Estimated by a model fitted to DFT

CaZnF4(001) covered by magnesium indium sulfide (100) / ML-estimated r²SCAN+rVV10 / work of separation (WoS) 0.45 J/m²
lithium peroxide (0001) covered by dysprosium chloride (001) / ML-estimated r²SCAN+rVV10 / work of separation (WoS) 0.51 J/m²
P63/mmc Pt2B(10-10) on Im-3m V(110) / ML-estimated r²SCAN+rVV10 / work of separation (WoS) 5.47 J/m²
BaNbO3(100) covered by trinickel diselenide (10-11) / ML-estimated r²SCAN+rVV10 / work of separation (WoS) 1.43 J/m²